* ZnGaPTe [R3m], (11-20) surface: ML-r2SCAN+rVV10 E_vac − E_VBM 5.32 eV
* Ra2Ba2CuPS3 [P63/mmc]: ML-HSE06 predicted electronic band gap 1.19 eV
* Tl4GaH4F [I4/m]: ML-r2SCAN predicted electronic band gap 1.11 eV
* interface between Ni (001) and LaOBr (001) (matlockite structure): ML-r2SCAN+rVV10 (remark: this method failed a lab check) work of interfacial separation per unit area 0.66 J m⁻²
* interface between C3Mn and ZrO2: ML-r2SCAN (remark: a learned potential made the glass; this method failed a lab check) WF_eff 4.20 eV
* Si4W5Mo4 [C2/m]: ML-r2SCAN predicted electronic band gap 0.00 eV
* single-layer ZrNCl in contact with As (0001): ML-r2SCAN+rVV10 with HSE06 band edges (remark: this method failed a lab check) n-type SBH 0.25 eV
* Ti3GaC(110) [Pm-3m]: ML-r2SCAN vacuum work function 2.95 eV
* CoTi [Pmma], (100) surface: ML-r2SCAN vacuum work function 4.33 eV
* MnGeF6 [R-3]: ML-HSE06 ε_∞ 2.11
* Na6PoO6 [R-3], Nb_Po: ML-r2SCAN with HSE06 band edges (remark: further charges may be stable) (+/0) defect level above the top of the valence band 1.06 eV
* TiSb2 on GaP(001): ML-r2SCAN with HSE06 band edges (remark: this method failed a lab check) n-type SBH 1.14 eV
* interface of Al0.9375Ga0.0625As0.375Sb0.625 with AlSb0.5625As0.4375 on a (001) GaAs substrate: ML-HSE06 with spin–orbit coupling (remark: this method failed a lab check) VBM of the first layer relative to the second layer 0.11 eV
* AgTeO2(TaO3) [Pbcn], (101)-oriented surface, from the bulk band edges: ML-r2SCAN E_vac − E_VBM 6.09 eV
* Ni4PIrOsRhW [Amm2]: ML-r2SCAN+rVV10 G 109 GPa
* TiO2 (101) (P42/mnm) on a hexagonal CdSe (10-10) substrate: ML-r2SCAN+rVV10 with HSE06 band edges VBM of the film relative to the substrate -1.61 eV
* O-terminated diamond (001)/W interface: ML-r2SCAN areal energy density of the interface -1.44 J m⁻²
* Zn2TeS [I-42d]: ML-r2SCAN electronic dielectric permittivity ε_el (r2SCAN meta-GGA) 6.72
* interface between Cu (001) and Ru-ended RuSi (111) (caesium chloride structure): ML-r2SCAN+rVV10 (remark: this method failed a lab check) work of interfacial separation per unit area 3.16 J m⁻²
* 42.2SnO<sub>2</sub>–20.5In<sub>2</sub>O<sub>3</sub>–37.3HfO<sub>2</sub> glass (mol%): ML-r2SCAN+rVV10 (remark: a learned potential made the glass) energy of formation -2.39 eV per atom
* Ba4HfTi3O12 [I4mm], barium vacancy hopping, ion charge: 2, path: the easiest: ML-HSE06 on a learned potential's paths E_mig 4.40 eV
* film of orthorhombic CaTiO3 (001) on cubic GaAs (110): ML-r2SCAN+rVV10 (remark: this method failed a lab check) interface separation energy 1.10 J m⁻²
* interface of GaSb0.5As0.5 with AlSb0.5As0.5 on a (001) InAs0.5P0.5 substrate: ML-HSE06 with spin–orbit coupling (remark: this method failed a lab check) CBM of the second layer relative to the first layer 0.47 eV
* a-Si0.6W0.25La0.1Ti0.05O2.2: ML-r2SCAN+rVV10 (remark: a learned potential made the glass) Young modulus 49.2 GPa
* Y on amorphous ZrO2: ML-r2SCAN (remark: a learned potential made the glass) work of separation with slabs frozen at the interface geometry 4.84 J m⁻²
* La2Ga2Ge(20-1) [C2/m]: ML-RPBE RPBE-calculated hydrogen adsorption energy ΔE_H* -0.18 eV
* La4NbRu [I422]: ML-r2SCAN G 13.6 GPa
* Y3CuAl3Bi2 [P-62m]: ML-PBEsol G 33.7 GPa
* weberite-type Na2MgGaF7: ML-r2SCAN bulk modulus B 69 GPa
* NbGa2BiO7 [P63]: ML-r2SCAN (remark: without LO-TO splitting) maximum zone-center phonon frequency (no LO-TO splitting) 834 1/cm
* CaGeO3 [P-1], H_O: ML-r2SCAN with HSE06 band edges (remark: further charges may be stable) (0/-) defect level above the top of the valence band 3.79 eV
* Zn2SnGeAs4 [I-4], at 300 K: ML-r2SCAN+rVV10 isotopically pure lattice thermal conductivity 17.1 W/m·K